Learned estimates of DFT results for materials that may not exist (not calculations)

Within ML-DFT (r2SCAN), NaLaO₂ (I4₁/amd) is found to have an electron effective mass of 0.5 m_e.

a-As₂₅Se₇₀Sn₅ was studied in ML-r2SCAN+rVV10 (remark: a learned potential made the glass), where its Young's modulus equals 15 GPa.

Within ML-DFT (r2SCAN), HfAl3 on ZnO(0001) is found to have an interface energy of -3.9 J/m².

Within ML-r2SCAN+rVV10 with HSE06 band edges, Pm-3m RuAl(110) on I4/mmm Sr4P2O(001) (remark: this method failed a lab check) is found to have an electron barrier of 0.3 eV.

Within ML-DFT (r2SCAN), crystalline IrWC2 on amorphous ZrO2 (remark: a learned potential made the glass; this method failed a lab check) is found to have an effective work function of 4.4 eV.

a-SiOxNy (O:N = 66:34) was studied in ML-r2SCAN+rVV10 (remark: a learned potential made the glass), where its Young's modulus equals 126 GPa.

Within ML-r2SCAN+rVV10, a-Nb₀.₇₂Zr₀.₂₂Te₀.₀₆O₂.₃₆ (remark: a learned potential made the glass) is found to have a formation energy of -2.9 eV/atom.

Gaᵢ migration in Ga₃Ge (Pm3̄n) (path: the easiest) was studied in ML-r2SCAN on a learned potential's paths, where its migration barrier equals 0.1 eV.

Within ML-DFT (r2SCAN), NaCaTiTaO6 (P21) (remark: without LO-TO splitting) is found to have a highest zone-center phonon of 907 cm-1.

Within ML-DFT (r2SCAN), Nd₂SnS₄ (I4̄2d) is found to have an electronic permittivity by r2SCAN of 9.

In₄Ga₂Bi₃ (P1̄) was studied in ML-r2SCAN+rVV10, where its bulk modulus equals 43 GPa.

Within ML-DFT (r2SCAN), K4ZnTeO6 (C2) is found to have a hole mass of 12 m_e.

Within ML-r2SCAN+rVV10 with HSE06 band edges, Fm-3m MgSe(100) on P31c Ge3N4(10-10) is found to have a valence offset (film less substrate) of 0.7 eV.

Within ML-DFT (r2SCAN), Sr3AuSi5 (P-62m) is found to have a plasma frequency of 2.8 eV.

a-Hf₀.₈₅Nb₀.₁₅O₂.₀₇₅ was studied in ML-r2SCAN+rVV10 (remark: a learned potential made the glass), where its formation energy equals -3.6 eV/atom.

Within ML-r2SCAN and r2SCAN+rVV10, AgCuZrSe3 (P21/m) is found to have an electronic permittivity of 11.

Within ML-r2SCAN, without spin-orbit coupling, over all directions, CuP₂O₆ (P3̄1m) is found to have an electron effective mass of 7 m_e.

a-Ge₅₀Se₁₈Si₁₄Te₁₈ was studied in ML-r2SCAN+rVV10 (remark: a learned potential made the glass), where its Young's modulus equals 45 GPa.

Within ML-r2SCAN+rVV10, La₃GaBr₃ (Pm3̄m) (remark: without LO-TO splitting) is found to have a highest zone-center phonon of 168 cm-1.

Within ML-r2SCAN+D3, a-As₁₈Ga₉S₇₃ (remark: a learned potential made the glass) is found to have a formation energy of -0.1 eV/atom.

the Mo₃Ge/ZnS(110) interface was studied in ML-r2SCAN with HSE06 band edges (remark: this method failed a lab check), where its electron barrier equals 1.4 eV.

NdSbSiO₆ (P312) was studied in ML-GW (G0W0@r2SCAN) (remark: 4f levels left out), where its predicted band gap equals 6.7 eV.

a-Al₀.₇₃Hf₀.₁₅Ba₀.₁₂O₁.₅₁₅ was studied in ML-DFT (r2SCAN) (remark: a learned potential made the glass), where its static dielectric constant equals 11.

the AlGaAs (Al content 75%)/In₀.₁₈₇₅Al₀.₀₆₂₅Ga₀.₇₅As₀.₈₁₂₅P₀.₁₈₇₅ heterojunction, coherently strained to (001)-oriented Hg₀.₄₃₇₅Cd₀.₅₆₂₅S was studied in ML-HSE06 with spin–orbit coupling (remark: this method failed a lab check), where its hole barrier from the first layer into the second equals -0.3 eV.

Within ML-DFT (r2SCAN), a-Mg₀.₆₁La₀.₂₂Si₀.₁₇O₁.₂₈ (remark: a learned potential made the glass) is found to have a predicted gap with tail states of 3.9 eV.

Within ML-HSE06 with spin–orbit coupling, Al0.4375Ga0.5625As/In0.5Al0.5P on GaAs(001) (remark: this method failed a lab check) is found to have an electron barrier from the first layer into the second of -0.2 eV.

Hg2GeSiP4 (I-4) was studied in ML-r2SCAN+rVV10, where its mean lattice thermal conductivity with one isotope of each element at 300 K by the Boltzmann equation in r2SCAN equals 2.5 W/(m K).

the LaRh₂/SiGe(110) interface was studied in ML-r2SCAN with HSE06 band edges (remark: this method failed a lab check), where its electron barrier equals 0.7 eV.

V₂Fe₃Sb₂ (R3m) was studied in ML-DFT (r2SCAN), where its mean linear thermal expansion at 300 K equals 10 ppm/K.

The (0001) face of AlGeSe₃ (R3̄) was studied in ML-r2SCAN+rVV10, where its ionization potential equals 6.2 eV.

Al₃TeS₂ (Cm) (300 K) was studied in ML-DFT (r2SCAN), where its isotopically pure lattice thermal conductivity equals 10 W/(m K).

Within ML-r2SCAN+rVV10, InTaS₄ (Aem2) is found to have a shear modulus of 18 GPa.